Rough figures, taken from calculations and perturbed at random.

Approximate HSE06 + spin-orbit coupling predicts the electron Schottky barrier shift ΔφBn for sample 2 of the junction between Si₀.₅Ge₀.₅ and amorphous Ti₀.₅₀(Si,Ge)0.50 with B in place of Ge (atomic layer 1, site 2, first coordination shell: 3 Ti, 2 Ge, 1 Si) to be about 0.1 eV.
The short answer is that the approximate r²SCAN (VASP, unrelaxed, k points: 2) electron Schottky barrier shift ΔφBn for substitutional S on Si site 1 (4 Ti and 1 Si neighbors) in the film of the amorphous Ti₀.₅₀Si₀.₅₀/Si contact (sample 1) is about 0.1 eV.
The value we adopt for the approximate r²SCAN (VASP, relaxed) electron Schottky barrier shift ΔφBn of substitutional Sn on Si site 3 (2 Ti and 3 Si neighbors) in layer 1 of the a-Ti₀.₅₀Si₀.₅₀/Si interface (sample 10) is -0.1 eV.
Method: approximate r²SCAN (VASP, relaxed); property: electron Schottky barrier shift ΔφBn; structure: P substituting for Ge in layer 1 at the interface of amorphous Ti₀.₅₀(Si,Ge)0.50 on Si₀.₅Ge₀.₅ (site 4, 2 Ti and 4 Ge neighbors, sample 3); value: about 0.07 eV.
In approximate r²SCAN (VASP, relaxed), the electron Schottky barrier shift ΔφBn associated with the Ga-for-Si substitution in layer 2 of a-Ni₀.₅₀(Si,Ge)0.50/Si₀.₅Ge₀.₅ interface sample 1 (site 2, NN: 2 Ge + 2 Si) is 0.34 eV.
The electron Schottky barrier shift ΔφBn that approximate r²SCAN (Ansatz, unrelaxed) assigns to the P-for-Si substitution in layer 3 of a-Ti₀.₅₀(Si,Ge)0.50/Si₀.₅Ge₀.₅ interface sample 12 (site 2, NN: 2 Ge + 2 Si) is about -0.89 eV.
